- AsO4Yb in C2/c, #15, at 300 K: ML-DFT-r2SCAN lattice thermal conductivity κ_l in the c direction 6.7 W m-1 K-1
- CoCuF5 (cobalt copper fluoride) in Immm, #71, at 300 K: ML-DFT-r2SCAN lattice thermal conductivity κ_l in the c direction 2.91 W m-1 K-1
- AcF3 (actinium fluoride) in R-3c, #167, at 300 K: ML-DFT-r2SCAN lattice thermal conductivity κ_l in the c direction 3.39 W m-1 K-1
- F6NiSi in R-3, #148, at 300 K: ML-r²SCAN+U lattice thermal conductivity κ_l in the c direction 12.1 W m-1 K-1
- HgS2SiTe2Tl2 in P4/mnc, #128, at 300 K: ML-DFT-r2SCAN lattice thermal conductivity κ_l in the c direction 0.43 W m-1 K-1
- CaO5SiZr in C2/c, #15, at 300 K: ML-DFT-r2SCAN lattice thermal conductivity κ_l in the c direction 2.48 W m-1 K-1
- Ba3Sr12MgTe16 (barium strontium magnesium telluride) in P-3m1, #164, at 300 K: ML-r²SCAN+rVV10 lattice thermal conductivity κ_l in the c direction 3.7 W m-1 K-1
- Cu2CrSe4 in P-42m, at 300 K: ML-r²SCAN+rVV10 lattice thermal conductivity κ_l in the c direction 1.45 W m-1 K-1
- Li8Ag31AuF40 (lithium silver gold fluoride) in P1, #1, at 300 K: ML-DFT-r2SCAN lattice thermal conductivity κ_l in the c direction 0.74 W m-1 K-1
- O5ScSrTa in C2/c, #15, at 300 K: ML-DFT-r2SCAN lattice thermal conductivity κ_l in the c direction 2.89 W m-1 K-1
- Cd2MnPSe4 in I-42m, #121, at 300 K: ML-r²SCAN+rVV10 lattice thermal conductivity κ_l in the c direction 2.31 W m-1 K-1
- AsCaLiO4 in P31c, #159, at 300 K: ML-DFT-r2SCAN lattice thermal conductivity κ_l in the c direction 3.05 W m-1 K-1
- Cs2Zn3S4 (cesium zinc sulfide) in Ibam, #72, at 300 K: ML-DFT-r2SCAN lattice thermal conductivity κ_l in the c direction 1.32 W m-1 K-1
- AsCdMg3P6Se in P-1, #2, at 300 K: ML-DFT-r2SCAN lattice thermal conductivity κ_l in the c direction 3.8 W m-1 K-1
- Ba3B2Te6 in C2/c, at 300 K: ML-r²SCAN+rVV10 lattice thermal conductivity κ_l in the c direction 0.89 W m-1 K-1
- Pb3CaBa2O5S2 in I-4m2, at 300 K: ML-DFT-r2SCAN lattice thermal conductivity κ_l in the c direction 0.77 W m-1 K-1
- Mg3Lu2O6 in R3, at 300 K: ML-r²SCAN+rVV10 lattice thermal conductivity κ_l in the c direction 7.8 W m-1 K-1
- ZnFe2HgSe5 in R-3, at 300 K: ML-DFT-r2SCAN lattice thermal conductivity κ_l in the c direction 0.68 W m-1 K-1
- PbRh2Nb2O9 (lead rhodium niobium oxide) in Cmc21, #36, at 300 K: ML-DFT-r2SCAN lattice thermal conductivity κ_l in the c direction 2.07 W m-1 K-1
- ordered Mg0.5Zn0.5SiS3 in C2, #5, at 300 K: ML-DFT-r2SCAN lattice thermal conductivity κ_l in the c direction 5.2 W m-1 K-1
- ClO4PrTl2 in P4/mmm, #123, at 300 K: ML-DFT-r2SCAN lattice thermal conductivity κ_l in the c direction 1.28 W m-1 K-1
- CoZrSbO6 in P42nm, at 300 K: ML-r²SCAN+U lattice thermal conductivity κ_l in the c direction 8.7 W m-1 K-1
- MgSn2Se3 in Cc, at 300 K: ML-DFT-r2SCAN lattice thermal conductivity κ_l in the c direction 0.80 W m-1 K-1
- Al2Se3TeZn in P1, #1, at 300 K: ML-r²SCAN+rVV10 lattice thermal conductivity κ_l in the c direction 9.1 W m-1 K-1